Approximate values: calculated results with some random noise added.

If approximate r2SCAN+rVV10 with HSE06 band edges is used for CuZn (110) on LaAlO3 (10−10), the resulting electron barrier height is about 1.5 eV.
The short answer is that the approximate r2SCAN with HSE06 band edges electron barrier height for CoSi2 on Si (111), with Pt segregated at the interface (remark: this method failed its lab check) is 0.78 eV.
Density functional theory with approximate r2SCAN meta-GGA puts the interstitial site energy at the interface, referenced to the main interface site for interstitial F at the Al0.5Ga0.5As/GaAs(001) interface (incorporated dose: 1.56x10^14 at/cm2) at -0.1 eV.
The approximate PBE0 value of the triple donor level (3+/2+) above E_v for the (Si_Hf–Ta_Hf) defect complex in ferroelectric orthorhombic HfO2 (remark: the host may rearrange around Si_Hf–Ta_Hf(+3)) is about 1.37 eV.
As for Pb in Cu at 700 K, the most negative segregation energy with approximate r2SCAN meta-GGA comes out at about -1.4 eV.
System: CuZn (110) on BaO-terminated BaZrO3 (001); functional: approximate r2SCAN+rVV10 with HSE06 band edges; electron barrier height: about 2.22 eV.
[approximate dielectric-dependent hybrid with spin–orbit coupling] The conduction band offset E_c(PbZr0.25Ti0.75O3) − E_c(AgTaO3) for AgTaO3/PbZr0.25Ti0.75O3 on SrTiO3(001) (remark: this method failed a lab check: barrier for electrons) is -0.04 eV.
[approximate r2SCAN meta-GGA] The transition level (2+/0) above E_v for the (Ge_Y–Zr_Y) defect complex in cubic Y2O3 is about 2.84 eV.
For In0.625Ga0.375As0.6875P0.3125/InAlP (In fraction 0.9375), strained to InP (110), we find the approximate HSE06 with spin–orbit coupling valence band offset E_v(In0.625Ga0.375As0.6875P0.3125) − E_v(In0.9375Al0.0625P) to be 0.3 eV.
Here the segregation energy per point defect for the Rh Σ27(115) GB with P segregated to interstitial position 1 is given by approximate r2SCAN (VASP, on a learned potential's structure, cutoff ev: 450, mesh ang: 32, semicore: True) as -2.15 eV.
According to approximate r2SCAN meta-GGA, the upper-bound migration barrier for 3D percolation for N_i migration in rhombohedral YOF (#166, q=-3) (remark: In r2SCAN a form with the displaced host atom further from the guest, or the host further rearranged, lies up to 0.5 eV below the lowest compact form; In r2SCAN the search met a form with two or more host atoms on other elements' sites, 1.3 eV under the path's top) equals about 3.20 eV.
Next is Ga substituting for Si in atomic layer 1 of the interface between amorphous Ti0.33Si0.67 and Si (site 3, coordinated by 2 Ti and 4 Si, sample 2), where approximate r2SCAN (VASP, relaxed) puts the ΔΦ_Bn at 0.17 eV.
Our approximate r2SCAN meta-GGA estimate of the most negative segregation energy for the Ag(Sb) alloy at 600 K is about -0.5 eV.
System: a CF/GaSe van der Waals heterostructure; functional: approximate r2SCAN+rVV10 with HSE06 band edges; conduction band offset E_c(CF) − E_c(GaSe): about -1.34 eV.
Result for Cu as an interstitial at the interface of In0.5Ga0.5P on GaAs(001) (1.56×10¹⁴ per cm²), approximate HSE06 hybrid DFT level, interfacial segregation energy relative to bulk GaAs: about -0.07 eV.
[approximate r2SCAN meta-GGA] The upper-bound migration barrier for 3D percolation for Zn_i migration in wurtzite AlN (#186, q=0) is 1.8 eV.
